Machine-learning estimates, not calculations

VP(10-10) on a cubic GeTe(111) substrate was studied in estimated r2SCAN+rVV10 (remark: this method failed a lab check: work of separation), where its work of separation equals 0.81 J/m².
α-W(110) on a Cs2PtC2(10-10) substrate was studied in estimated r2SCAN+rVV10 (remark: this method failed a lab check: work of separation), where its work of separation equals 0.64 J/m².
Sr(001) on LaB6(111) (calcium hexaboride structure) was studied in estimated r2SCAN+rVV10 (remark: this method has passed no lab check, and failed one on pairs that react), where its work of separation equals 1.28 J/m².
Within estimated r2SCAN+rVV10, Ti3AlN(111) on a ZnSe(110) substrate (remark: this method failed a lab check: work of separation) is found to have a work of separation of 1.96 J/m².
Im-3m Fe(110) on P-421m AgYTe2(001) was studied in estimated r2SCAN+rVV10 (remark: this method failed a lab check: work of separation), where its work of separation equals 1.61 J/m².
AcH2(111) on a Pt3Ge2(001) substrate was studied in estimated r2SCAN+rVV10, where its work of separation equals 1.89 J/m².
Within estimated r2SCAN+rVV10, MoN(10-10) on a ScRh3(100) substrate is found to have a work of separation of 4.63 J/m².
Within estimated r2SCAN+rVV10, Fm-3m Th(111) on P63/mmc Mg(10-10) is found to have a work of separation of 1.77 J/m².
Within estimated r2SCAN+rVV10, TiC(100) on a Ge4As2Te7(0001) substrate (remark: this method failed a lab check: work of separation) is found to have a work of separation of 0.53 J/m².
CoPt(001) on a PtSb(10-10) substrate was studied in estimated r2SCAN+rVV10, where its work of separation equals 2.7 J/m².
Within estimated r2SCAN+rVV10, TiAl3(101) on a Li3Sb(100) substrate (remark: this method failed a lab check: work of separation) is found to have a work of separation of 1.54 J/m².
monoclinic MoO2(10-1) on a RbLuO2(0001) substrate was studied in estimated r2SCAN+rVV10 (remark: this method failed a lab check: work of separation), where its work of separation equals 0.67 J/m².
BaNbO3(100) on an A15 W(100) substrate was studied in estimated r2SCAN+rVV10, where its work of separation equals 3.05 J/m².
Within estimated r2SCAN+rVV10, LiBr(110) on a BaB2Se6(001) substrate is found to have a work of separation of 0.26 J/m².
Within estimated r2SCAN+rVV10, Ta3B2(111) on a NiGe(001) substrate is found to have a work of separation of 3.76 J/m².
Within estimated r2SCAN+rVV10, scheelite-structured CaWO4(112) with a Bi(0001) overlayer (remark: this method failed a lab check: a work of adhesion's change between two substrates) is found to have a work of separation of 0.36 J/m².
Within estimated r2SCAN+rVV10, Ca(100) on a RbYS2(10-11) substrate (remark: this method failed a lab check: work of separation) is found to have a work of separation of 0.46 J/m².
VB2(10-12) on a PrMg(100) substrate was studied in estimated r2SCAN+rVV10, where its work of separation equals 3.41 J/m².
CaZrO3(001) on an InP(110) substrate was studied in estimated r2SCAN+rVV10, where its work of separation equals 1.32 J/m².
Pm-3m CsBr(110) on R-3m KNdTe2(10-11) was studied in estimated r2SCAN+rVV10, where its work of separation equals 0.3 J/m².
P4/mmm Ba2Nb5O9(001) on Im-3m Na(100) was studied in estimated r2SCAN+rVV10, where its work of separation equals 1.34 J/m².
Er(10-10) on an Os(10-11) substrate was studied in estimated r2SCAN+rVV10, where its work of separation equals 4.52 J/m².
Hf(10-10) on a Mo2GaC(0001) substrate was studied in estimated r2SCAN+rVV10, where its work of separation equals 4.92 J/m².
Within estimated r2SCAN+rVV10, tetragonal MoO2(100) on a TaNi2(001) substrate is found to have a work of separation of 2.21 J/m².